Approximate values from a learned model for real and hypothetical materials (not calculations):

According to ML-r²SCAN+rVV10, Al2O3 (0001) [R-3c] grown on GeS2 (001) [P2_1/c] (remark: this method failed a lab check) has a W_sep of 0.37 J m⁻².
According to ML-r²SCAN+rVV10, I4/mmm TiAl3(001) on Fm-3m CoSi2(111) (remark: this method failed a lab check) has a W_sep of 3.42 J m⁻².
According to ML-r²SCAN+rVV10, MgPSe3 (0001) [R-3] grown on Ca4Bi2O (001) [I4/mmm] (remark: this method failed a lab check) has a W_sep of 0.33 J m⁻².
At the ML-r²SCAN+rVV10 level, Pnma TiSi(110) on Ia-3 Sc2O3(110) (remark: this method failed a lab check) shows a W_sep of 1.59 J m⁻².
According to ML-r²SCAN+rVV10, P6/mmm YCu5(10-10) on C2/c BiO2(100) (remark: this method failed a lab check) has a W_sep of 4.30 J m⁻².
According to ML-r²SCAN+rVV10, NiSb2 (010) [Pnnm] grown on PbTe (110) [Fm-3m], coincidence cell 2 (remark: this method failed a lab check) has a W_sep of 0.66 J m⁻².
At the ML-r²SCAN+rVV10 level, AlF3 (01-12) [R-3c] grown on Si (110) [Fd-3m], coincidence cell 2 (remark: this method failed a lab check) shows a W_sep of 0.72 J m⁻².
At the ML-r²SCAN+rVV10 level, Fm-3m Pt(110) on I4/mcm W2B(211) (remark: this method failed a lab check) shows a W_sep of 5.48 J m⁻².
At the ML-r²SCAN+rVV10 level, ZrTe3 (001) [P2_1/m] grown on Ge (110) [Fd-3m], coincidence cell 2 (remark: this method failed a lab check) shows a W_sep of 0.62 J m⁻².
At the ML-r²SCAN+rVV10 level, Fm-3m RbBr(110) on Fm-3m GeTe(100) (remark: this method failed a lab check) shows a W_sep of 0.28 J m⁻².
According to ML-r²SCAN+rVV10, Ni2In3 (01-11) [P-3m1] grown on ZrSiS (001) [P4/nmm] (remark: this method failed a lab check) has a W_sep of 0.82 J m⁻².
According to ML-r²SCAN+rVV10, I41/amd Mg2NF(001) on Pnma LaBO3(011), fit 2 (remark: this method failed a lab check) has a W_sep of 0.95 J m⁻².